ML estimates (not first-principles results)

[ML-r2SCAN meta-GGA] Fe2TiS4 [P-1, triclinic], (011) surface: adsorption energy of COOH by r2SCAN = -0.45 eV